{"compound": "CrPd2Zn", "space_group": "P4/mmm", "method": "ML-r²SCAN", "d(log moment)/d(log volume)": 0.5}
{"compound": "ZnFeSnS4", "space_group": "No. 74", "method": "ML-r2SCAN+U", "d(log moment)/d(log volume)": 0.2}